Estimates, from a fitted model

For each compound: ML-estimated band-gap energy [eV]; ML-estimated room-temperature thermal conductivity [W/(cm K)]; ML-estimated formation enthalpy [eV per atom]; ML-estimated characteristic Debye temperature [K]; ML-estimated rigidity modulus [gigapascals]
Ho4Br2O5 | 5.60 0.029 -3.60 283 39
Ba0.37Ca0.63TiO3 | 3.40 0.034 -3.45 527 90
CoCsSe2 | 0.98 0.016 -0.77 163 12
Na2Sb | 0.74 0.012 -0.48 217 11
ErS2Ag | 2.50 0.011 -1.52 223 24
BaNaSF | 4.33 0.022 -2.69 290 25
Ta2PtS6 | 0.74 0.15 -0.92 236 30
P3.04As0.96 | 0.27 0.12 -0.04 280 24
Ba1.58Sr0.3Ta15O32 | 0.32 0.026 -2.96 399 73
Ce0.04Pr3.96Se3O4 | 1.85 0.024 -2.99 274 35
NaErZnSe3 | 2.49 0.014 -1.52 214 21
R-3 CuSiH2S4 | 3.17 0.021 -0.48 298 16
BiS0.38Se0.62I | 1.32 0.0058 -0.38 131 12
RbCd4In5Te12 | 1.37 0.0069 -0.50 145 12
Ba0.9Sr0.1O | 4.16 0.013 -2.87 288 37
Gd2CrGaO6 | 3.49 0.036 -3.11 483 90
TaH8N2F7 | 6.30 0.015 -1.71 302 12
TlAsP2Se6 | 1.80 0.0073 -0.23 161 11
K2Rb2Cr2CuO9 | 1.69 0.012 -1.87 263 14
Tl0.4Li0.6ClO3 | 5.87 0.011 -0.59 233 12
NbS2F (Pm-3m, cubic) | 1.34 0.033 -1.66 272 26
I4/m Sr2SmOsS6 | 0.92 0.011 -1.63 264 28
Pb0.4Ca0.3Sr0.3Mo0.95Sn0.05O4 | 3.37 0.018 -2.28 313 32
AgPtF5 | 2.34 0.010 -1.38 172 11